A fitted model's guesses for real and hypothetical materials (not first-principles results):

ML-r2SCAN with HSE06 band edges run on Ti2Cu3 on AlGaN2(0001) (remark: this method failed a lab check) finished: n-type barrier height = 1.19 eV
ML-DFT-r2SCAN run on melt-quenched amorphous Sn0.8Bi0.2O1.9 (remark: a learned potential made the glass) finished: ε(0) = 16.6
ML-r2SCAN+rVV10 with HSE06 band edges run on Pbcn Mo2C(010) on Cmce Ba2PdF6(100) (remark: this method failed a lab check) finished: n-type barrier height = 1.24 eV
ML-r2SCAN+rVV10 run on Ba2BiS5Sc (space group Cmc2_1) finished: estimated band gap = 1.81 eV
ML-DFT-r2SCAN run on AlF12Ga3KNp (space group Fm-3m) finished: average electron effective mass = 7.2 mₑ
ML-r2SCAN+rVV10 run on AuPd2Y (space group P4/mmm) finished: elastic shear modulus = 57 GPa
ML-DFT-r2SCAN run on Y2Sc2Au2O (space group P212121) finished: elastic shear modulus = 37.9 GPa
ML-DFT-r2SCAN run on a-Al7Co12Cu14Sc67 (remark: a learned potential made the glass; the modulus is about 15% above a fully relaxed glass's) finished: Young's modulus = 60 GPa
ML-HSE06 with spin-orbit coupling where it matters, averaged at 300 K, over all directions run on Al5Hf3N10Ta (space group P-1) finished: average hole effective mass (HSE06) = 0.97 mₑ
ML-DFT-r2SCAN run on Mg4Sb2O9 (space group P-3c1), at 300 K finished: lattice thermal conductivity κl in the absence of isotopic disorder = 11.3 W m⁻¹ K⁻¹
ML-DFT-r2SCAN run on MoRuSi2Sm (space group I-4m2) (remark: 4f levels left out) finished: estimated band gap = 0.00 eV
ML-r2SCAN+rVV10 with HSE06 band edges run on NdSb(100)/ZnWO4(110) Schottky contact (remark: this method failed a lab check; 4f levels left out) finished: n-type barrier height = 0.28 eV